Neural-network predictions for possibly hypothetical materials (not first-principles results)

Calculations on K3SrCaCdSb2P (space group Cmc21) with ML-r2SCAN+rVV10 yield a m_h of 0.9 mₑ.

Calculations on an InGaAs2 channel with a Sm0.7B0.3O1.5 dielectric with ML-r2SCAN with hybrid band edges (remark: a learned potential made the glass; this method failed a lab check; 4f levels left out) yield a ΔE_c (Sm0.7B0.3O1.5 relative to InGaAs2) of 3.0 eV.

Calculations on Ca2VO4Br (space group Pbcm, orthorhombic) with ML-HSE06 hybrid DFT yield a clamped-ion dielectric permittivity ε(∞) of 3.4.

Calculations on Tl2Ra(SeO4)2 (space group P2, monoclinic) with ML-r2SCAN+rVV10 yield a conduction-band effective mass of 1.1 mₑ.

With ML-r2SCAN meta-GGA, we obtain for Mg2ZnF6 (space group Cmmm) a modulus of rigidity (G) of 47 GPa.

With ML-r2SCAN meta-GGA, we obtain for Ce3MgIr8 (space group R3m) a predicted energy band gap of 0.0 eV.

With ML-r2SCAN meta-GGA, we obtain for Sc5HfCu6 (space group Cmmm, orthorhombic) an enthalpy of formation of -0.2 eV atom⁻¹.

Calculations on Sr2BiMoO6 (space group P21/c, monoclinic) with ML-r2SCAN+U yield a m_h of 1.5 mₑ.

With ML-r2SCAN meta-GGA, we obtain for BaCu3NbO5 (space group P1) (at 300 K) a lattice thermal conductivity without isotope scattering of 1.5 W/(m K).

Calculations on the rock salt-type VC(001)/Cu3Au(111) interface with ML-r2SCAN+rVV10 (remark: this method failed a lab check) yield an ideal work of separation (W_sep) of 2.1 J/m².

With ML-r2SCAN+rVV10, we obtain for Pmn21 Cu2MgSiS4(010) on F-43m GaSb(110) (remark: this method failed a lab check) a separation work of 0.3 J/m².

With ML-r2SCAN meta-GGA, we obtain for the (101) surface of FeCoIr6 (space group P4/mmm) an E_vac − E_F of 4.8 eV.